Surrogate-model predictions for possibly hypothetical materials

With ML-r²SCAN, we obtain for UCSi (space group Cmcm) a plasma frequency ωp of 1.96 eV.
Calculations on tetragonal GaAu₂Pd (space group I4/mmm) with ML-r²SCAN yield a plasma frequency ωp of 6.93 eV.
Calculations on tetragonal ordered In₀.₅Ga₀.₅Au₃ (space group P4/mmm) with ML-r²SCAN yield a plasma frequency ωp of 7.24 eV.
With ML-r²SCAN, we obtain for orthorhombic MgCa₄Sr (space group Pmma) a plasma frequency ωp of 2.67 eV.
With ML-r²SCAN, we obtain for orthorhombic Ti₄YCa₃P₂N₆ (space group C222) a plasma frequency ωp of 2.10 eV.
Calculations on orthorhombic GaZnTa (space group Cmc2₁) with ML-r2SCAN, from the Fermi surface yield an average plasma frequency of 2.88 eV.
With ML-r²SCAN, we obtain for orthorhombic AlIn₂Ba (space group Cmcm) a plasma frequency ωp of 3.68 eV.
With ML-r²SCAN, we obtain for tetragonal ordered Hf₀.₅Ti₀.₅Tl (space group I4/mmm) a plasma frequency ωp of 3.38 eV.
Calculations on Cu14ZnGa (space group Amm2) with ML-r²SCAN yield a plasma frequency ωp of 7.23 eV.
Calculations on Ti3Ga2Sn3 (space group Immm) with ML-r²SCAN yield a plasma frequency ωp of 3.07 eV.
With ML-r²SCAN, we obtain for Ba2RhAg3 (space group R-3m) a plasma frequency ωp of 3.24 eV.
Calculations on monoclinic Hf₅Sc₃Cu₃Si₄Ni₇ (space group P2₁/m) with ML-r²SCAN yield a plasma frequency ωp of 2.30 eV.
With ML-r²SCAN, we obtain for Ti2Fe2NiSi (space group Cmcm) a plasma frequency ωp of 2.64 eV.
With ML-r²SCAN, we obtain for hexagonal Ga₃Zr₁₀Sb₃ (space group P6̄2m) a plasma frequency ωp of 2.39 eV.
With ML-r²SCAN, we obtain for orthorhombic Au₁₅Ru₆Os₂Ga₃Ta₁₈ (space group Immm) a plasma frequency ωp of 2.78 eV.
Calculations on rhombohedral Y₆Ti₄BSbMo₆S₆ (space group R3̄m) with ML-r²SCAN yield a plasma frequency ωp of 2.23 eV.
With ML-r²SCAN, we obtain for hexagonal LaCa₂Sb₆ (space group P6/mmm) a plasma frequency ωp of 4.71 eV.
With ML-PBEsol, from the Fermi surface, we obtain for rhombohedral Pu₂CsTe₃ (space group R3m) an average plasma frequency of 0.73 eV.
Calculations on tetragonal Ir₈In₃Al₄Zr (space group P4/mmm) with ML-r²SCAN yield a plasma frequency ωp of 4.71 eV.
Calculations on orthorhombic Ga₃PtBa₄ (space group Pmmm) with ML-r²SCAN yield a plasma frequency ωp of 3.15 eV.
Calculations on tetragonal Zn₅CN₂ (space group P4̄m2) with ML-r2SCAN+rVV10 yield a plasma frequency ωp of 2.01 eV.
With ML-r²SCAN, we obtain for orthorhombic BaPdOZn (space group Pmmm) a plasma frequency ωp of 2.53 eV.
Calculations on In2B3 (space group P21/m) with ML-r²SCAN yield a plasma frequency ωp of 5.73 eV.
Calculations on Ta11Nb8Zn3Pd5 (space group P-3) with ML-r²SCAN yield a plasma frequency ωp of 2.65 eV.